film of P3_121 GeO2(10-10) on F-43m InAs(111)A by ML-r2SCAN+rVV10 with HSE06 band edges -> valence offset (film less substrate) -3.3 eV
Sr15CaZr4Ti12O48 [R3m, No. 160] by ML-hybrid DFT (HSE06) -> predicted band gap 4.0 eV